Estimates, from a fitted model

ML-estimated Debye temperature θ_D [K]
TiFe2Ge | 570
BaRu4Si12 | 530
Mn2GeI4 | 140
SrPt13 | 240
La2SbLiS5 | 270
Cu2.96Ag0.04SbSe4 | 240
RhMgGe | 330
Ta0.94Nb0.06Pt2 | 260
IOSc | 250
NdSnBi | 190
Ru4Ga12Pr | 330
CuEu | 170
ErBiPt | 210
AlYB | 490
ZrZnAs2 | 310
cobalt(II) telluride | 270
MnMgBaAs2 | 260
Mn12Lu2Yb5Ge15 | 330
YbCu2Si1.29Ge0.71 | 310
Co2AsIn | 320
SmAl2Cu2 | 360
PdTa3 | 270
NiSrH4 | 400
Li4Sm6In5Ir6 | 210